# ML estimates for known or invented materials (not first-principles results)

Hf4Ge2SbTe in Amm2 by ML-r²SCAN -> shear modulus 60 GPa
Sc3MgGa in Cmcm, Sc migration by the interstitial mechanism, path: the easiest by ML-r2SCAN on a learned potential's paths -> migration barrier 0.3 eV
ThSi3O8 in P2/c by ML-HSE (remark: without LO-TO splitting) -> highest zone-center phonon 1171 cm⁻¹
β-AlIn0.25Ga0.75O3/β-Ga2O3 on β-Al0.25Ga1.75O3(−201) by an ML model of a dielectric-dependent hybrid+SOC (remark: this method failed a lab check) -> electron barrier from the first layer into the second -0.6 eV